Sn3Bi4 (P-43m), V_Bi defect by ML-DFT-HSE06 (remark: further charges may be stable) -> transition level ε(0/-) measured down from the CBM 0.27 eV
Ba2Mg(BO3)2 (R-3m), Be_B defect by ML-DFT-HSE06 (remark: further charges may be stable) -> transition level ε(0/-) measured down from the CBM 5.51 eV
Cs2AgP (Cmcm), C_P defect by ML-DFT-HSE06 (remark: further charges may be stable) -> transition level ε(0/-) measured down from the CBM 0.20 eV
ringwoodite (Mg2SiO4), F_O defect by ML-DFT-HSE06 (remark: further charges may be stable) -> transition level ε(0/-) measured down from the CBM 0.89 eV
Cs6Ho(NaO3)3 (P2_1/c), V_O defect by ML-DD-RSH-CAM (remark: further charges may be stable; 4f levels left out) -> transition level ε(0/-) measured down from the CBM 1.77 eV
Sc2AlN3 (Imm2), V_Al defect by ML-r2SCAN with HSE06 band edges (remark: further charges may be stable) -> transition level ε(0/-) measured down from the CBM 1.66 eV
Fr2Pd3S4 (Fddd), V_Fr defect by ML-r2SCAN+rVV10 with HSE06 band edges (remark: further charges may be stable) -> transition level ε(0/-) measured down from the CBM 1.85 eV
Ba3AlAs3 (Cmce), As_Al defect by ML-DD-RSH-CAM (remark: further charges may be stable) -> transition level ε(0/-) measured down from the CBM 0.25 eV
SrSb2O6 (P-31m), O vacancy by ML-r2SCAN with HSE06 band edges (remark: further charges may be stable) -> transition level ε(0/-) measured down from the CBM 0.27 eV
InSb (P63mc), Yb on In's site by ML-DD-RSH-CAM (remark: further charges may be stable) -> transition level ε(0/-) measured down from the CBM 0.25 eV
Gd2O3 (Ia-3), V_O defect by ML-DFT-HSE06 (remark: further charges may be stable) -> transition level ε(0/-) measured down from the CBM 0.23 eV
Na2Se (Fm-3m), N_Se defect by ML-r2SCAN+rVV10 with HSE06 band edges (remark: further charges may be stable) -> transition level ε(0/-) measured down from the CBM 0.60 eV
GaAl3Sb4 (P-43m), Si_Ga defect by ML-r2SCAN+rVV10 with HSE06 band edges (remark: further charges may be stable) -> transition level ε(0/-) measured down from the CBM 0.01 eV
KSiTe3 (P-31m), N_Te defect by ML-DFT-HSE06 (remark: further charges may be stable) -> transition level ε(0/-) measured down from the CBM 1.08 eV
MgSnN2 (I-42d), Fe_N defect by ML-DFT-HSE06 (remark: further charges may be stable) -> transition level ε(0/-) measured down from the CBM 0.01 eV
Cu2BeGeS4 (I-42m), S vacancy by ML-DFT-HSE06 (remark: further charges may be stable) -> transition level ε(0/-) measured down from the CBM 0.37 eV
CaPt2S3 (P41212), Ba on Ca's site by ML-r2SCAN with HSE06 band edges (remark: further charges may be stable) -> transition level ε(0/-) measured down from the CBM 0.01 eV
CaSi2O5 (Pbam), H_i defect by ML-r2SCAN with HSE06 band edges (remark: further charges may be stable) -> transition level ε(0/-) measured down from the CBM 2.41 eV
Lu3VO7 (C2/m), Br_O defect by ML-r2SCAN with HSE06 band edges (remark: further charges may be stable) -> transition level ε(0/-) measured down from the CBM 0.17 eV
C8H12Cl2O4 (P2_1/c), V_H defect by ML-r2SCAN+rVV10 with HSE06 band edges (remark: further charges may be stable) -> transition level ε(0/-) measured down from the CBM 2.81 eV
Ga4GeSb2Te (I-42m), S_Te defect by ML-r2SCAN+rVV10 with HSE06 band edges (remark: further charges may be stable) -> transition level ε(0/-) measured down from the CBM 0.01 eV
Ca2SiS4 (Pnma), F on S's site by ML-DFT-HSE06 (remark: further charges may be stable) -> transition level ε(0/-) measured down from the CBM 1.24 eV
Sr3(PrO3)P (P6_3/mmc), O_P defect by ML-DFT-HSE06 (remark: further charges may be stable; 4f levels left out) -> transition level ε(0/-) measured down from the CBM 0.27 eV
YF3 (P63/m), Sc on Y's site by ML-DFT-HSE06 (remark: further charges may be stable) -> transition level ε(0/-) measured down from the CBM 1.51 eV